Estimated by a model fitted to DFT

ML-predicted HSE06 predicts that Al on Hf's site next to Se on O's site in monoclinic HfO2 in P21/c has a complex binding energy, Al_Hf(-1) + Se_O(0) → Al_Hf–Se_O(-1) of 1.36 eV.